Approximate values from a learned model for materials that may not exist (not simulated directly).

With an ML model of the study of adsorption in HSE06+D4 (starting from r²SCAN's structures), we obtain for a (010) slab of orthorhombic SrCaGa₄Ge₄ (space group Amm2, no. 38) an adsorption energy of H by HSE06+D4 of -0.31 eV. Calculations on the (110) surface of ScZrN2 (space group P4/mmm) with ML-BEEF-vdW, on RPBE's structures yield an adsorption energy of OH by BEEF-vdW of -1.30 eV. With ML-RPBE, we obtain for a (110) slab of orthorhombic V₃AsN (space group Cmcm, no. 63) an adsorption energy of CO by RPBE of -1.58 eV. Calculations on a (010) slab of orthorhombic lanthanum dititanate (space group Cmc2₁, no. 36) with an ML model of the study of adsorption in HSE06+D4 (starting from r²SCAN+rVV10's structures) yield an adsorption energy of O by HSE06+D4 of 3.29 eV. Calculations on a (110) slab of tetragonal Mo₅Si₄ (space group P4₁2₁2, no. 92) with ML-RPBE yield an adsorption energy of H by RPBE of -0.59 eV. With an ML model of the study of adsorption in HSE06+D4 (starting from r²SCAN's structures), we obtain for the (110) surface of CaCu3O4 (space group Cmmm) an adsorption energy of H by HSE06+D4 of -1.46 eV. With ML-BEEF-vdW, on RPBE's structures, we obtain for a (121) slab of tetragonal Mg₆Ni₂BiSb (space group I4/m, no. 87) an adsorption energy of N by BEEF-vdW of -0.39 eV. With an ML model of the study of adsorption in HSE06 (starting from r²SCAN+rVV10's structures), we obtain for a (112) slab of tetragonal Sn₂Pd₂₆Se₄S₃ (space group P4̄, no. 81) an adsorption energy of S by HSE06 of -1.23 eV. Calculations on a (001) slab of tetragonal HfZrSc₃Nb₃C₈ (space group P4/nmm, no. 129) with ML-DFT (r2SCAN) yield an adsorption energy of OOH by r2SCAN of 3.08 eV. With an ML model of the study of adsorption in HSE06 (starting from r²SCAN's structures), we obtain for a (110) slab of tetragonal LiB₂PtTe₂ (space group P4̄m2, no. 115) an adsorption energy of CO by HSE06 of -1.06 eV. Calculations on a (101̄0) slab of hexagonal Pa₂Fe₃Ge (space group P6₃/mmc, no. 194) with ML-DFT (r2SCAN) yield an adsorption energy of COOH by r2SCAN of -2.43 eV. Calculations on a (011̄4) slab of trigonal Ti₆Sn₂C₅ (space group P3̄m1, no. 164) with ML-RPBE yield an adsorption energy of O by RPBE of -1.19 eV.